# Properties predicted by machine learning for real and hypothetical materials (not first-principles results)

formula & symmetry & case & theory & remark & result \\
\hline
YPt3 on diamond(001) & - & - & ML-DFT (r2SCAN) & - & interface energy E_int 4.27 J/m² \\
Cu2 P3 Ru1 Y2 Zn4 (001) & I4_1md & - & ML-DFT (r2SCAN) & - & surface energy per unit area 1.07 J/m² \\
yttrium tantalate (YTaO4) & P2/c & Ta–Y exchange defect, charge: 0 & ML-DFT (r2SCAN) & - & E_f (close antisite pair) 2.65 eV \\
Al2 Cd1 Ge1 P4 & I-42m & - & ML-hybrid DFT (HSE06) & - & electronic part of the relative permittivity (ε_el) 8.5 \\
Ti1 Zn5 Zr4 & P4/mmm & - & ML-DFT (r2SCAN) & - & modulus of rigidity (G) 51 GPa \\
calcium orthogermanate (Ca2GeO4) & Fd-3m & Li on the Ca site (Li_Ca) & ML-r2SCAN with HSE06 band edges & further charges may be stable & (0/-) thermodynamic transition level above the valence band edge 1.34 eV \\
Hg1 Li1 Na1 Te2 & Cmc2_1 & - & ML-r2SCAN+rVV10 & - & K_0 26.8 GPa \\
Cd1 In4 P4 Se1 & R3m & O on the P site (O_P) & ML-r2SCAN+rVV10 with HSE06 band edges & further charges may be stable & (+/0) thermodynamic transition level above the valence band edge 1.18 eV \\
MgS0.9375Te0.0625/Si0.90625Sn0.09375 heterojunction, (001) orientation, at the in-plane lattice constant of GaAs & - & - & ML-HSE06 + spin-orbit coupling & this method failed a lab check & hole barrier from the first layer into the second layer -1.79 eV \\
P5 Sb5 Sc8 Sn2 Zr8 & Cmcm & - & ML-DFT (r2SCAN) & - & modulus of rigidity (G) 58 GPa \\
a-Ge0.88B0.12O0.72N0.81 & - & - & ML-r2SCAN with HSE06's shift & a learned potential made the glass; this method failed a lab check & predicted optical band gap E_g from the Tauc plot 3.34 eV \\
Fe1 Ir1 Ni1 Rh1 & Pmm2 & - & ML-DFT (r2SCAN) & - & plasma frequency 4.24 eV \\
cadmium peroxide (CdO2) & C2/c & neutral O vacancy (V_O), O-rich & ML-DFT (r2SCAN) & - & defect formation enthalpy ΔH_f 0.44 eV \\
O5 Ta1 V1 & C2/c & - & ML-PBEsol+U & without LO-TO splitting & maximum zone-center phonon frequency (no LO-TO splitting) 1028 cm-1 \\
Cl4 H4 I1 In4 N1 & P2_1/m & - & ML-r2SCAN+rVV10 & - & predicted bandgap 1.72 eV \\
As1 Cd2 P3 Si2 & C2 & P vacancy (V_P) & ML-hybrid DFT (HSE06) & further charges may be stable & (0/-) thermodynamic transition level above the valence band edge 0.93 eV \\